Note: every value here is a machine-learned estimate of the named method's result; none was calculated or measured. Some random noise has been added.

Our surrogate HSE06 estimate of the neutral-pair binding energy for the nearest-neighbour pair of substitutional Mn on the Si site and Zr on a host lattice site in Si is 1.4 eV.
In surrogate HSE06, the binding energy associated with an interstitial Ta atom directly beside substitutional Pt on the Ge site in Ge (Fd-3m) (remark: all defects neutral) is 1.9 eV.
For the 1NN complex of the Sc-on-Si substitution with Zr on the Si sublattice in Si (Fd-3m) (remark: all defects neutral), we find the surrogate HSE06 defect-pair binding energy to be 2.29 eV.
[surrogate HSE06] The neutral-interstitial binding energy for a vacancy whose nearest neighbours include one Sn in silicon with the Li_i defect attached is about 1.01 eV.
For a substitutional Bi atom with a single Ru interstitial as its nearest neighbour in germanium, the binding energy (cost of moving the two defects far apart, all species neutral) at the surrogate HSE06 level of theory is 0.43 eV.
The surrogate HSE06 value of the incremental binding energy (separate cluster and interstitial minus the combined complex, all neutral) for silicon containing one N atom in an interstitial position attached to a vacancy with four S on neighbouring lattice sites is -1.46 eV.
